Surrogate-model predictions

β-Ta2N(11-2-1) with a body-centered cubic Na(100) overlayer / ML-estimated r²SCAN+rVV10 / work of separation W_sep 1.11 J m⁻²
tetragonal SrTiN2(001) with a face-centered cubic Pt(100) overlayer / ML-estimated r²SCAN+rVV10 (remark: this method failed a lab check: work of separation) / work of separation W_sep 2.16 J m⁻²
F-43m ZnTe(100) on Fm-3m CsF(100) / ML-estimated r²SCAN+rVV10 / work of separation W_sep 0.52 J m⁻²
orthorhombic Mo2C(010) with a hexagonal VP(10-10) overlayer / ML-estimated r²SCAN+rVV10 / work of separation W_sep 3.6 J m⁻²
P-421c Pd4S(110) on Fm-3m Al(100) / ML-estimated r²SCAN+rVV10 / work of separation W_sep 4.76 J m⁻²
I4/mmm MoSi2(001) on P42/mnm CrO2(110) / ML-estimated r²SCAN+rVV10 / work of separation W_sep 2.14 J m⁻²
rhombohedral NdAlO3(10-14) with a tetragonal Mo5Ge3(101) overlayer / ML-estimated r²SCAN+rVV10 (remark: this method failed a lab check: work of separation) / work of separation W_sep 1.69 J m⁻²
CuPd(110) on MgGa2O4(001) (spinel structure) / ML-estimated r²SCAN+rVV10 (remark: this method failed a lab check: a work of adhesion's change between two substrates) / work of separation W_sep 1.03 J m⁻²
Pm-3m Cu3Au(100) on P6/mmm LaCu2(10-11) / ML-estimated r²SCAN+rVV10 / work of separation W_sep 2.76 J m⁻²
P-3m1 SrMg2As2(0001) on Pmn21 Ag3PS4(010) / ML-estimated r²SCAN+rVV10 / work of separation W_sep 0.74 J m⁻²
rhombohedral RbHoSe2(10-11) with a tetragonal Hf2Si(101) overlayer / ML-estimated r²SCAN+rVV10 (remark: this method failed a lab check: work of separation) / work of separation W_sep 1.11 J m⁻²
rhombohedral PtTe(0001) with an orthorhombic Ni3B(010) overlayer / ML-estimated r²SCAN+rVV10 / work of separation W_sep 2.48 J m⁻²
bct In(001) with a hexagonal Ho(10-11) overlayer / ML-estimated r²SCAN+rVV10 / work of separation W_sep 2.26 J m⁻²
orthorhombic BaBr2(100) with a MoSi2-type OsAl2(001) overlayer / ML-estimated r²SCAN+rVV10 / work of separation W_sep 0.46 J m⁻²
tetragonal Ba3SiO5(001) with a body-centered cubic Ra(100) overlayer / ML-estimated r²SCAN+rVV10 (remark: this method failed a lab check: work of separation) / work of separation W_sep 0.95 J m⁻²
D8m W5Si3(100) with a rhombohedral Ni3Se2(10-11) overlayer / ML-estimated r²SCAN+rVV10 / work of separation W_sep 1.94 J m⁻²
Im-3m W(110) on Im-3 CoSb3(110) / ML-estimated r²SCAN+rVV10 (remark: this method failed a lab check: work of separation) / work of separation W_sep 3.29 J m⁻²
Pnma SrNbO3(101) on P-1 HfZrO4(001) [baddeleyite (001)] / ML-estimated r²SCAN+rVV10 (remark: this method failed a lab check: work of separation) / work of separation W_sep 1.56 J m⁻²
tetragonal Ba2ZnN2(101) with a trigonal ZrTe2(0001) overlayer / ML-estimated r²SCAN+rVV10 (remark: this method failed a lab check: work of separation) / work of separation W_sep 0.59 J m⁻²
cubic MgPd(110) with a cubic Ir(110) overlayer / ML-estimated r²SCAN+rVV10 / work of separation W_sep 3.77 J m⁻²
Im-3m Na(110) on Fddd TiGe2(010) / ML-estimated r²SCAN+rVV10 / work of separation W_sep 1.12 J m⁻²
cubic Cs2GeF6(111) with a hexagonal MoP(10-11) overlayer / ML-estimated r²SCAN+rVV10 (remark: this method failed a lab check: work of separation) / work of separation W_sep 0.43 J m⁻²
Im-3m Cr(100) on Pbcm CaNb2O4(010) / ML-estimated r²SCAN+rVV10 (remark: this method failed a lab check: work of separation) / work of separation W_sep 0.54 J m⁻²
tetragonal Ba2ZrO4(001) with an orthorhombic Ir3Si4(100) overlayer / ML-estimated r²SCAN+rVV10 (remark: this method failed a lab check: work of separation) / work of separation W_sep 1.01 J m⁻²